Output of a DFT surrogate for possibly hypothetical materials (not simulated directly)

ML-HSE06 with spin–orbit coupling predicts that In0.4375Al0.5625As0.875P0.125/In0.75Al0.25As0.9375P0.0625 on In0.1875Al0.8125As(001) (remark: this method failed a lab check) has a barrier height for electrons going from In0.4375Al0.5625As0.875P0.125 to In0.75Al0.25As0.9375P0.0625 of -0.48 eV.
ML-r2SCAN+rVV10 predicts that Cl4 La9 N5 S3 (R-3m) has an estimated E_g of 0.00 eV.
ML-r2SCAN gives Ge3 In3 Rh1 (P2_1/m) an E_form of -0.10 eV per atom.
ML-r2SCAN predicts that Be6 C8 Ge3 Si2 (Pca2_1) has an E_form of -0.06 eV per atom.
ML-r2SCAN+rVV10 with HSE06 band edges gives Pm-3m Ti3InN(110) on top of I4/mmm Ca4Bi2O(001) (remark: this method failed a lab check) an n-type Schottky barrier height of 0.37 eV.
ML-r2SCAN with HSE06's shift predicts that glassy silicon-antimony (79 at.% Si and 21 at.% Sb) (remark: a learned potential made the glass; this method failed a lab check) has an estimated Tauc gap of 0.95 eV.
ML-r2SCAN predicts that Ga3 Ge1 Zr4(010) (Pmm2) has a workfunction of 3.64 eV.
ML-r2SCAN+rVV10 predicts that Ca1 Cu1 Dy1 Se3(010) (Cmcm) has a surface energy σ of 0.67 J/m2.